Estimates, from a fitted model

At room temperature, perovskite calcium metaplumbate has an ML-estimated transverse sound velocity of 2.9 mm/μs.